monoclinic Cl6 K2 Mg1 Sr1 (No. 14), (001) face by ML-r²SCAN+rVV10 => surface energy per unit area 0.3 J m-2
monoclinic Be3 Mg7 Se4 Te6 (No. 4) by ML-r²SCAN => electronic dielectric permittivity ε_el (r2SCAN meta-GGA) 5.1
CdCO3 (Pnma), (101) surface by ML-r²SCAN+rVV10 => ionization potential 6.5 eV
tetragonal S3 Sr1 (No. 113), I-on-S substitution, in the growth that favours it most by ML-r²SCAN with HSE06 band edges (remark: further charges may be stable) => defect formation enthalpy with the Fermi energy at midgap 1.8 eV
InAs/Al0.625Ga0.375As on AlAs0.25Sb0.75(001) by ML-HSE06+SOC (remark: this method failed a lab check) => conduction-band offset (Al0.625Ga0.375As minus InAs) 0.8 eV
cubic S1 Sn1 (No. 225), (100) face by ML-r²SCAN+rVV10 => surface energy per unit area 0.3 J m-2
Co3S (Cmcm), neutral S vacancy, S-rich by ML-r²SCAN => energy of formation 2.6 eV
Tl(0001)/1L-ZrS2 junction by ML-r²SCAN+rVV10 => W_ad (unrelaxed) 0.6 J m-2
CaGe2F10 (C2/c), Ca and Ge on each other's sites, charge: 0 by ML-r²SCAN => energy cost of swapping two nearby atoms 3.9 eV
zirconium tantalum oxide glass (Zr0.66Ta0.34O2.17) by ML-r²SCAN (remark: a learned potential made the glass) => ε(0) 22
La2Cd2Ir3Rh14 (Pca21) by ML-r²SCAN => predicted band gap 0.0 eV
Fd-3m MgAl2O4(111) on P42/mnm GeO2(100) by ML-r²SCAN+rVV10 (remark: this method failed a lab check) => ideal work of separation (W_sep) 1.3 J m-2